Machine-learning estimates, not calculations

When P63/m Ti3Se4(10-10) on P63mc ZnO(10-10) is calculated with estimated r2SCAN+rVV10 (remark: this method failed a lab check: work of separation), the work of separation per unit area is 1.38 J/m2.

When P63/mmc Ti3AlC2(0001) on Fm-3m Ag(100) is calculated with estimated r2SCAN+rVV10, the work of separation per unit area is 3.2 J/m2.

When L12 trinickel silicide (111) grown on monoclinic arsenic triselenide (010) is calculated with estimated r2SCAN+rVV10 (remark: this method failed a lab check: work of separation), the work of separation per unit area is 1.26 J/m2.

We ran estimated r2SCAN+rVV10 on β-Co (111) grown on titanium dioxide (110) [P4_2/mnm] (remark: this method failed a lab check: work of separation) and found that its work of separation per unit area is 1.29 J/m2.